Estimated by a model fitted to DFT

surrogate r2SCAN+rVV10 run on CuScO₂ (11-20) on top of GaP (100) finished: work of separation = 1.37 J/m²
surrogate r2SCAN+rVV10 run on Sc₂C (0001) on top of Dy (10-10) finished: work of separation = 1.97 J/m²
surrogate r2SCAN+rVV10 run on HfTe₂ (0001) on top of TlErS₂ (0001) (remark: this method failed a lab check: work of separation) finished: work of separation = 0.24 J/m²
surrogate r2SCAN+rVV10 run on YSb (100) on top of ScAlN₂ (010) [wurtzite (10-10)] (remark: this method failed a lab check: work of separation) finished: work of separation = 1.17 J/m²
surrogate r2SCAN+rVV10 run on MoP (10-10) on top of Cu₂ZnSnSe₄ (100) (remark: this method failed a lab check: work of separation) finished: work of separation = 0.84 J/m²
surrogate r2SCAN+rVV10 run on P-62m Pd2Si(0001) on Pm-3m SrHg(111) finished: work of separation = 1.95 J/m²
surrogate r2SCAN+rVV10 run on InSb (100) on top of SnNb₂O₆ (001) finished: work of separation = 0.45 J/m²
surrogate r2SCAN+rVV10 run on NiSb₂ (010) on top of La₂BiO₂ (101) finished: work of separation = 0.95 J/m²
surrogate r2SCAN+rVV10 run on Fm-3m ScSe(100) on P4/nmm LaOBr(001) (remark: this method failed a lab check: work of separation) finished: work of separation = 0.26 J/m²
surrogate r2SCAN+rVV10 run on CuAu (110) on top of AgCuS (100) (remark: this method failed a lab check: work of separation) finished: work of separation = 1.43 J/m²
surrogate r2SCAN+rVV10 run on Ge (110) on top of LaTaO₄ (100) finished: work of separation = 0.77 J/m²
surrogate r2SCAN+rVV10 run on Zr (0001) deposited on Sn-terminated CaSnO₃ (010) (orthorhombic perovskite structure) (remark: this method failed a lab check: a work of adhesion's change between two substrates) finished: work of separation = 5.12 J/m²
surrogate r2SCAN+rVV10 run on Cmcm HfGe2(010) on P-6m2 WC(10-11) finished: work of separation = 4.34 J/m²
surrogate r2SCAN+rVV10 run on Al₂TiO₅ (010) on top of CsF (110) finished: work of separation = 0.98 J/m²
surrogate r2SCAN+rVV10 run on Cu₂HgSiS₄ (110) on top of Mg₂SiO₄ (100) finished: work of separation = 0.64 J/m²
surrogate r2SCAN+rVV10 run on NbPd₃ (112) on top of Ir (110) finished: work of separation = 4.81 J/m²
surrogate r2SCAN+rVV10 run on Fm-3m Yb(100) on Fm-3m Pt(111) finished: work of separation = 3.96 J/m²
surrogate r2SCAN+rVV10 run on I4/mmm Rb2HgO2(001) on R-3m RbDyO2(0001) finished: work of separation = 0.42 J/m²
surrogate r2SCAN+rVV10 run on Ni₅Ge₃ (100) on top of ScN (100) (remark: this method failed a lab check: work of separation) finished: work of separation = 2.33 J/m²
surrogate r2SCAN+rVV10 run on Nb₂Se (100) on top of LaBi (100) finished: work of separation = 1.16 J/m²
surrogate r2SCAN+rVV10 run on YbIn (110) on top of Nb₃Te (110) finished: work of separation = 3.03 J/m²
surrogate r2SCAN+rVV10 run on Ba₂PdF₆ (100) on top of Zn₂SnO₄ (001) [spinel (100)] finished: work of separation = 1.14 J/m²
surrogate r2SCAN+rVV10 run on Cmcm Nb2B3(010) on P63/m LaBr3(10-10) (remark: this method failed a lab check: work of separation) finished: work of separation = 0.73 J/m²
surrogate r2SCAN+rVV10 run on P63/mmc Mo2GaC(0001) on P6/mmm ThIr5(0001) finished: work of separation = 6.24 J/m²